Estimates for ideal, clean interfaces

formula & functional & remark & work of separation [J/m²] \\
\hline
oP10-CrB4(100) on a trigonal AgScSe2(10-10) substrate & ML-r²SCAN+rVV10 & this method failed a lab check: work of separation & 2.35 \\
Al(111) in contact with rhenium diboride-type ReB2(11−20) & ML-r²SCAN+rVV10 & this method has passed no lab check, and failed one on pairs that react & 3.65 \\
cubic CeO2(110) on an orthorhombic Sc2S3(001) substrate & ML-r²SCAN+rVV10 & - & 1.09 \\
cubic V3Ge(100) on a tetragonal MoO2(001) substrate & ML-r²SCAN+rVV10 & - & 3.68 \\
hexagonal Ru(10-10) on a rhombohedral IrF3(01-12) substrate & ML-r²SCAN+rVV10 & this method failed a lab check: work of separation & 1.85 \\
cubic YbHg(100) on a hexagonal YCuO2(10-10) substrate & ML-r²SCAN+rVV10 & this method failed a lab check: work of separation & 1.67 \\
P63mc InN(0001)A on Fm-3m PbS(111) & ML-r²SCAN+rVV10 & - & 0.62 \\
trigonal MgI2(0001) on a rutile CoF2(101) substrate & ML-r²SCAN+rVV10 & - & 0.27 \\